| crystal | symmetry | system | theory | remark | result |
|---|---|---|---|---|---|
| orthorhombic MgAl3SiN5 | C2221 | - | ML-r2SCAN meta-GGA | without LO-TO splitting | highest phonon wavenumber at q = 0 (without LO–TO splitting) 887 1/cm |
| hexagonal CaCu3Zn2(21-32) | P6/mmm | - | ML-r2SCAN meta-GGA | - | work function φ 3.65 eV |
| trigonal YHfSbO6 | P-31c | - | ML-r2SCAN meta-GGA | without LO-TO splitting | highest phonon wavenumber at q = 0 (without LO–TO splitting) 707 1/cm |
| a-Se61Ge15As14Ga10 | - | - | an ML model of a learned potential | - | dens. 4.27 g/cm³ |
| a-Al0.57Sc0.28Si0.13Hf0.02O0.94N0.42 | - | - | ML-r2SCAN+rVV10 | a learned potential made the glass | Young's modulus 157 GPa |
| cubic RbNbO3 | Fd-3m | native rubidium interstitial | ML-HSE06 hybrid DFT | further charges may be stable | trap level Et − Ev (-1/0) 3.88 eV |
| orthorhombic ordered SrAl0.5Ga1.5(001) | Fddd | - | ML-r2SCAN meta-GGA | - | work function φ 2.61 eV |
| Zn2PN3(100)/hexagonal MoTe2(0001) | - | - | ML-r2SCAN+rVV10 with HSE06 band edges | - | valence band offset of Zn2PN3 with respect to MoTe2 -0.50 eV |
| cubic Pt8ON7 | Fm-3m | - | ML-r2SCAN meta-GGA | - | average linear thermal expansion coefficient at 300 K 4.9 10⁻⁶/K |
| Li2Al2SiO6 | C222 | K on Si's site | ML-DD-RSH-CAM | further charges may be stable | trap level Et − Ev (0/+1) 3.06 eV |
| Rh host with Cu solute at T = 750 K | - | - | ML-r2SCAN meta-GGA | - | free energy change per solute atom on segregation from the bulk to grain boundaries -0.24 eV |
| LaTe/ZnO(0001) Schottky contact | - | - | ML-r2SCAN with HSE06 band edges | this method failed a lab check | ΦBn -0.61 eV |